Formula	Symmetry	Method	Transverse speed of sound [km/s]
Y₂Pt₄CGa₃	P4̄m2, tetragonal	ML-r2SCAN	1.99
SrNb₅Se₈	P4/m, tetragonal	ML-r2SCAN	2.49